Rough figures, taken from calculations and perturbed at random.

The table lists the approximate r2SCAN E_rel (lowest found at r = 4.37 Å, q = -2, zero at the nearest pair) for a C–C defect pair (C_N–C_N) in aluminum nitride (AlN) as about -0.3 eV.
As for an O–C defect pair (O_N–C_B) in h-boron nitride, the E_rel (lowest found at r = 3.33 Å, q = +2, zero at the nearest pair) with approximate r2SCAN comes out at -2.02 eV.
The entry for Ge on Al's site next to N on O's site in alpha-Al2O3 (R-3c) records the approximate r2SCAN E_rel (lowest found at r = 4.16 Å, q = 0, zero at the nearest pair) as about 1.00 eV.
The approximate r2SCAN functional places the E_rel (lowest found at r = 2.95 Å, q = -1, zero at the nearest pair) for a Sn–B defect pair (Sn_C–B_C) in cubic diamond (carbon) at -1.23 eV.
For an O–Ge defect pair (O_N–Ge_Al) in aluminum nitride (AlN), the approximate r2SCAN E_rel (lowest found at r = 3.08 Å, q = +2, zero at the nearest pair) is about -0.49 eV.
Approximate r2SCAN puts the E_rel (lowest found at r = 4.63 Å, q = -2, zero at the nearest pair) for a N–Ga defect pair (N_O–Ga_Zr) in monoclinic zirconia (#14) at 0.1 eV.
For the E_rel (lowest found at r = 3.53 Å, q = 0, zero at the nearest pair) for a P–N defect pair (P_Si–N_O) in zircon-type hafnium silicate, the approximate r2SCAN value is about 0.96 eV.
The approximate r2SCAN E_rel (lowest found at r = 4.77 Å, q = +1, zero at the nearest pair) for a vacancy–F defect pair (V_S–F_S) in molybdenite (molybdenum disulfide) (#194) (remark: F_S–v_S(+1) has its parts in two layers) is about -0.04 eV.
The predicted E_rel (lowest found at r = 4.81 Å, q = 0, zero at the nearest pair) for a vacancy–Mo defect pair (V_Se–Mo_W) in 2H-tungsten diselenide, using approximate r2SCAN, is about -0.06 eV.
Estimated E_rel (lowest found at r = 4.52 Å, q = -1, zero at the nearest pair) for a Nb–C defect pair (Nb_Zr–C_O) in monoclinic zirconia (approximate r2SCAN): about 0.8 eV.
At the approximate r2SCAN level, the E_rel (lowest found at r = 4.4 Å, q = +2, zero at the nearest pair) for a Ti–Cl defect pair (Ti_Ga–Cl_O) in β-gallium oxide (#12) is about -0.23 eV.
With approximate r2SCAN, the E_rel (lowest found at r = 4.19 Å, q = 0, zero at the nearest pair) for a Ta–N defect pair (Ta_Hf–N_O) in ordered Hf0.5Zr0.5O2 (#7, chemically ordered alloy) is 0.28 eV.
Result for a Sc–O defect pair (Sc_Al–O_N) in aluminum nitride (AlN), approximate r2SCAN level, E_rel (lowest found at r = 3.64 Å, q = +1, zero at the nearest pair): about 0.64 eV.
Estimated E_rel (lowest found at r = 4.0 Å, q = -3, zero at the nearest pair) for C on O's site next to Y on Hf's site in HfO2 (Pca21) (approximate r2SCAN): -0.61 eV.
At the approximate r2SCAN level, the E_rel (lowest found at r = 3.08 Å, q = -4, zero at the nearest pair) for a vacancy–C defect pair (V_Al–C_N) in aluminum nitride (AlN) (remark: C_N–v_Al(-4) may not be converged; C_N–v_Al can rearrange into a lower defect) is -0.56 eV.
In the approximate r2SCAN description of F on O's site next to Ge on Y's site in cubic Y2O3 (Ia-3), the E_rel (lowest found at r = 4.5 Å, q = +2, zero at the nearest pair) is 0.43 eV.
